Crystal & Symmetry & System & Method & Remark & Result \\
\hline
FeRe3O12 & P63/m & - & ML-r²SCAN+U+rVV10 & - & mean electron mass 14 electron masses \\
single-layer MoSe₂ on a NbN(100) electrode & - & - & ML-r²SCAN+rVV10 & - & unrelaxed work of separation 1.1 J/m² \\
P63/mmc LiO(10-10) on R-3m NaErS2(0001) & - & - & ML-r²SCAN+rVV10 & this method failed a lab check & work of separation 0.7 J/m² \\
Fe₃Ta/a-ZrO₂ interface, with 7 interfacial O atoms per nm² & - & - & ML-DFT-r2SCAN & a learned potential made the glass & unrelaxed work of separation 3.0 J/m² \\
CuAu(101) deposited on tetragonal zirconia-type ZrO₂(101) & - & - & ML-r²SCAN+rVV10 with HSE06 band edges & - & electron barrier 1.8 eV \\
Ag₃Al/a-HfO₂ interface & - & - & ML-DFT-r2SCAN & a learned potential made the glass & unrelaxed work of separation 1.2 J/m² \\
HfSe₂O₅ & C2/c & - & ML-r²SCAN+U+rVV10 & - & hole mass 1.9 m_e \\
MnMoSi₄ & P4/mmm & - & ML-r²SCAN, quasi-harmonic to first order & - & mean linear thermal expansion at 300 K by r2SCAN 8 10⁻⁶/K \\
Zr₃₂Si₂₅Zn₂₆Ni₁₇ glass & - & - & ML-DFT-r2SCAN & a learned potential made the glass; the modulus is about 15% above a fully relaxed glass's & Young's modulus 126 GPa \\
CaTa/a-Al₂O₃ interface & - & - & ML-DFT-r2SCAN & a learned potential made the glass & unrelaxed work of separation 2.6 J/m² \\
PdAl₆Ge₂ & P6̄2m & (112̄1) slab & ML-RPBE & - & adsorption energy of N by RPBE -1.0 eV \\
a-Y₀.₆Hf₀.₄O₁.₇/4H-SiC & - & - & ML-r²SCAN with hybrid band edges & a learned potential made the glass; this method failed a lab check & electron barrier 0.4 eV \\
Cd₇PbSi₈As₄P₁₂ & P1 & (011) slab, from the bulk band edges & ML-DFT-r2SCAN & - & ionization potential 5.0 eV \\
La₅Cu₅O₁₃ & P4/m & - & ML-DFT-r2SCAN & - & energy of formation -2.4 eV per atom \\
YTi₅N₄ & C2/m & - & ML-DFT-PBEsol & - & predicted band gap 0.0 eV \\
CdZn2F6 & P42/mnm & - & ML-DFT-HSE06 & - & predicted band gap 5.5 eV \\